A fitted model's guesses for possibly hypothetical materials.

With ML-r²SCAN, we obtain for Sr6Ca11Al3Zn16Ni [P-4m2, tetragonal] a plasma frequency ω_p of 3.13 eV.

With ML-r²SCAN, we obtain for the La3Ni/a-ZrO2 interface (remark: a learned potential made the glass; this method failed a lab check) a Φ_m,eff of 3.58 eV.

Calculations on I4/mcm Co2B(211) on Pnma SrSnO3(010), fit 2 with ML-r²SCAN+rVV10 with HSE06 band edges (remark: this method failed a lab check) yield an n-SBH of 0.78 eV.

Calculations on the Nb3Ga/4H-SiC(0001) interface with ML-r²SCAN with HSE06 band edges (remark: this method failed a lab check) yield an n-SBH of 0.92 eV.

With ML-HSE, we obtain for a neutral vacant oxygen site (Va_O) in MgAl2GeO6 [R-3, rhombohedral] (under oxygen-rich conditions) an energy of formation of 5.56 eV.

With ML-r²SCAN+rVV10, we obtain for ZnSn2F6·6H2O [P-1, triclinic] an effective hole mass of 5.5 mₑ.

Calculations on Sr5Ta4V9O32 (strontium tantalum vanadium oxide) [P1, triclinic] with ML-PBEsol+U yield a static k value of 25.3.

With ML-r²SCAN, we obtain for intermetallic LaYSnPd2 [P4/nmm, tetragonal] a direction-averaged coefficient of linear thermal expansion (CLTE) at 300 K of 11.8 ppm/K.